Within ML-r2SCAN+rVV10, Au(111) on a MgWO4(−111) substrate (remark: this method failed a lab check) is found to have an ideal work of separation (W_sep) of 0.5 J/m2.
Within ML-r2SCAN, the hexagonal Ti3As (10-10) surface [P6322, hexagonal] is found to have an E_surf of 1.9 J/m2.
Within ML-r2SCAN+rVV10, orthorhombic MgCaAsBr [Pmma, orthorhombic] is found to have a hole effective mass of 0.8 m_0.
rhombohedral LaAlO3(01-12) covered by tetragonal Si3Ge(110) [diamond structure (100)] was studied in ML-r2SCAN+rVV10 with HSE06 band edges, where its Ev(Si3Ge) - Ev(LaAlO3) equals 3.1 eV.